Neural-network predictions for possibly hypothetical materials (not calculations)

W3Al8 (C2/m), pair of W_Al and Al_W antisite defects, charge: 0 / ML-r²SCAN / E_f (close antisite pair) 2.67 eV
LiCo4Si8 (Pm-3m), (110) surface / ML-r²SCAN / work function Φ 4.61 eV